# Approximate values from a learned model for materials that may not exist (not simulated directly)

crystal & space group & case & method & defect formation energy [eV] \\
\hline
PdRhSi₂Y & I4̄m2 & neutral vacant yttrium site (Va_Y), Y-rich limit & ML-r²SCAN & 4.36 \\
Ca₃In₅ & Cmcm & neutral vacant calcium site (Va_Ca), Ca-rich limit & ML-r²SCAN & 2.10 \\
GeLaRbSe₃ & P2₁/m & neutral vacant germanium site (Va_Ge), Ge-rich limit & ML-r2SCAN+rVV10 & 1.73 \\
BaBeGeSe2S2 & Pm & neutral Se vacancy, Se-rich & ML-r²SCAN & 1.72 \\
AsNSrZr & P4/nmm & neutral vacant nitrogen site (Va_N), N-rich limit & ML-r²SCAN & 3.47 \\
indium(III) nitride & Pbca & neutral vacant nitrogen site (Va_N), N-rich limit & ML-r²SCAN & 0.59 \\
As₃Nb₂ & C2/m & neutral vacant niobium site (Va_Nb), Nb-rich limit & ML-r²SCAN & 2.94 \\
AsNiSm & P3m1 & neutral vacant arsenic site (Va_As), As-rich limit & ML-r²SCAN & 4.33 \\
MgNi₂ & Pnma & neutral vacant magnesium site (Va_Mg), Mg-rich limit & ML-r²SCAN & 2.04 \\
CoNiPdSc₃ & R3m & neutral vacant scandium site (Va_Sc), Sc-rich limit & ML-r²SCAN & 2.26 \\
Ta₃Zr₅ & P6₃/mcm & neutral vacant zirconium site (Va_Zr), Zr-rich limit & ML-r²SCAN & 2.24 \\
S₁₆Sn₅Sr₃V₃ & Ia3̄d & neutral vacant strontium site (Va_Sr), Sr-rich limit & ML-r²SCAN & 5.49 \\